Q: What does ML-r2SCAN meta-GGA give for Ag₂Ga₃ in No. 43?
A: The plasma energy ħω_p is 5.96 eV.

Q: What does ML-DFT (PBEsol) give for a neutral Ga monovacancy in Ca₅ZnGa₄ in No. 123 (Ga-rich)?
A: The formation enthalpy is 0.88 eV.

Q: What does ML-r2SCAN, quasi-harmonic to first order give for CuIrTe₄ in No. 14?
A: The mean linear thermal expansion coefficient at 300 K from r2SCAN is 11.1 ppm/K.

Task: estimate the ML-DFT (PBEsol) result for Ti20TeAs16Se3 in P-6m2.
Answer: formation enthalpy -1.02 eV atom⁻¹

Q: What does ML-r2SCAN meta-GGA give for a (1 1 1)-oriented surface of Rb₂ZnH₄ in No. 62?
A: The surface energy σ is 0.27 J/m^2.

Q: What does ML-r2SCAN+rVV10 give for Cu₂SiS₃ in No. 9?
A: The K0 is 93 GPa.

Q: What does ML-PBEsol+U give for Lu₂ZnO₄ in No. 164?
A: The high-frequency dielectric constant is 4.09.

Task: estimate the ML-r2SCAN+rVV10 with HSE06 band edges result for a CrB (010) contact on cubic SrZrO₃ (100), fit 3 (remark: this method failed a lab check).
Answer: Ec − EF at the interface 1.83 eV

Task: estimate the ML-r2SCAN+rVV10 result for Sr₂ScGaS₅ in No. 145.
Answer: lattice contribution to the thermal conductivity at 300 K (directional average, single isotope per element, r2SCAN + BTE) 1.86 W m-1 K-1

Task: estimate the ML-HSE06 hybrid DFT result for Nb₅Ag₆SbS₁₄ in No. 5.
Answer: high-frequency dielectric constant 9.3

Q: What does ML-HSE06 + SOC give for GaSb/In0.5Al0.1875Ga0.3125As0.5Sb0.5 on InAs0.625Sb0.375(001) (remark: this method failed a lab check)?
A: The ΔEc (In₀.₅Al₀.₁₈₇₅Ga₀.₃₁₂₅As₀.₅Sb₀.₅ relative to GaSb) is -0.27 eV.

Task: estimate the ML-r2SCAN meta-GGA result for a dilute W solute in Cu in Fm-3m.
Answer: heat of solution ΔH_sol from the pure element 2.58 eV